These calculated values have been blurred a little, so none is exact

crystal  space group  system  theory  result
θ-Al2O3  C2/m  nearest-neighbour configuration of Hf occupying one Al site and the F-on-O substitution  approximate HSE06  position of the -1/-2 level above the VBM 6.45 eV
monoclinic HfO2  -  vacancy left by a missing O atom as a nearest neighbour of the Y_Hf substitutional defect  approximate HSE06  thermodynamic charge transition level (-1/-2) from the valence band 4.98 eV